Rough figures, taken from calculations and perturbed at random

Task: estimate the approximate HSE06 result for F on O's site next to Si on Al's site in rhombohedral LaAlO3.
Answer: binding energy evaluated at the conduction band's bottom -0.42 eV

Task: estimate the approximate HSE06 result for Ca on Hf's site next to Y on Hf's site in monoclinic HfO2 in P21/c (remark: the host may rearrange around Ca_Hf–Y_Hf(0); the host may rearrange around Ca_Hf(0)).
Answer: binding energy of the neutral pair 0.76 eV

Task: estimate the approximate HSE06 result for the nearest-neighbour pair of La at a site normally held by Ca and an interstitial H atom in fluorite CaF2 (remark: the host may rearrange around La_Ca–H_i(-1)).
Answer: binding energy (attraction positive) for La_Ca(0) + H_i(-1) → La_Ca–H_i(-1) 1.23 eV

Task: estimate the approximate HSE06 result for Zn substituting for Si next to a Fe_i interstitial in Si-I.
Answer: binding energy with pair and constituents neutral 1.57 eV

Task: estimate the approximate HSE06 result for the C_Ga-Zn_Ga pair in wurtzite GaN in P63mc.
Answer: binding energy of the complex formed via C_Ga(+1) + Zn_Ga(-1) → C_Ga–Zn_Ga(0) 0.82 eV

Q: What does approximate HSE06 give for a S_O substitution next to a S_O substitution in β-Ga2O3 in C2/m (remark: S_O–S_O(+4) may not be converged; the host may rearrange around S_O–S_O(+4); S_O(+4) may not be converged; the host may rearrange around S_O(+4))?
A: The binding energy (positive if they attract) (Fermi level at the host's own trapped hole's level) is -4.39 eV.

Q: What does approximate HSE06 give for a complex of substitutional B on the Ge sublattice and B at a Si site in SiGe, ordered as zinc blende (the real alloy is random) (remark: B_Si(-1) can rearrange into a lower defect)?
A: The binding energy (positive if they attract) (Fermi level at the conduction band's bottom) is -0.75 eV.

Q: What does approximate HSE06 give for the C_Si-S_C pair in 4H-SiC in P63mc (remark: C_Si–S_C can rearrange into a lower defect)?
A: The binding energy (positive if they attract) (Fermi level at mid-gap) is 0.97 eV.

Task: estimate the approximate HSE06 result for Be occupying one B site with a single C atom replacing As as its nearest neighbour in zinc-blende BAs.
Answer: Fermi-level-dependent binding energy at the conduction band's bottom 0.05 eV

Q: What does approximate HSE06 give for La on Zr's site next to Si on Hf's site in HfZrO4 in Pc (an ordered alloy) (remark: the host may rearrange around La_Zr–Si_Hf(+2); the host may rearrange around La_Zr(+1))?
A: The complex binding energy for total charge +2 is 0.79 eV.

Q: What does approximate HSE06 give for a nearest-neighbor pair of a vacant O site and F at an O site in rutile GeO2?
A: The binding energy (positive if they attract) (between neutral defects) is 0.7 eV.

Task: estimate the approximate HSE06 result for Ga on Mg's site next to Ti on Mg's site in rock-salt MgO.
Answer: energy released by the reaction Ga_Mg(+1) + Ti_Mg(+1) → Ga_Mg–Ti_Mg(+2) -0.23 eV

Q: What does approximate HSE06 give for Al on Y's site next to Ge on Y's site in bixbyite Y2O3?
A: The binding energy, neutral complex from neutral partners is -0.05 eV.

Task: estimate the approximate HSE06 result for F on O's site next to Y on Zr's site in ZrSiO4 in I41/amd.
Answer: binding energy (positive if they attract) (Fermi level at mid-gap) 0.8 eV

Task: estimate the approximate HSE06 result for the Cl_O-V_O pair in cuprite Cu2O.
Answer: association energy for Cl_O(+1) + v_O(0) → Cl_O–v_O(+1) 0.67 eV

Task: estimate the approximate HSE06 result for the Al_Ge-Ga_Ge pair in α-Ge (remark: Al_Ge–Ga_Ge(0) may not be converged).
Answer: binding energy (positive if they attract) (Al_Ge(-1) + Ga_Ge(-1) + 2 h⁺ → Al_Ge–Ga_Ge(0)) -0.56 eV

Task: estimate the approximate HSE06 result for the first-neighbour pair formed by Sn substituting for C and the Mg_C substitutional defect in cubic diamond (C).
Answer: binding energy (positive if they attract) (Mg_C(0) + Sn_C(0) → Mg_C–Sn_C(0)) 5.17 eV

Q: What does approximate HSE06 give for Ge on Al's site next to La on Al's site in sapphire (Al2O3)?
A: The pair binding energy for a Fermi level at the valence band's top is -0.24 eV.

Q: What does approximate HSE06 give for N at an O site paired with a missing O atom in tetragonal rutile SnO2?
A: The pair binding energy (N_O(0) + v_O(+1) → N_O–v_O(+1)) is 1.86 eV.

Task: estimate the approximate HSE06 result for a single O atom replacing S directly beside an extra H atom between lattice sites in bulk 2H-MoS2.
Answer: charge-conserving binding energy for O_S(0) + H_i(+1) → O_S–H_i(+1) 1.3 eV

Q: What does approximate HSE06 give for interstitial F and a single N atom replacing O side by side in bixbyite In2O3 (remark: N_O–F_i can rearrange into a lower defect; F_i can rearrange into a lower defect)?
A: The binding energy when E_F lies at the conduction band's bottom is -0.41 eV.

Q: What does approximate HSE06 give for the F_O-Si_Hf complex in hafnon (HfSiO4)?
A: The binding energy associated with F_O(+1) + Si_Hf(-2) → F_O–Si_Hf(-1) is 2.1 eV.

Task: estimate the approximate HSE06 result for the V_P defect adjacent to a single Si atom replacing Ga in zinc-blende GaP in F-43m (remark: Si_Ga–v_P can rearrange into a lower defect; v_P can rearrange into a lower defect).
Answer: energy lowering upon pairing, Si_Ga(+1) + v_P(-1) → Si_Ga–v_P(0) 0.48 eV

Task: estimate the approximate HSE06 result for the Ga-on-Si substitution adjacent to an interstitial Li atom in α-quartz SiO2 (remark: Ga_Si–Li_i can rearrange into a lower defect).
Answer: binding energy (positive if they attract) (between neutral defects) 7.8 eV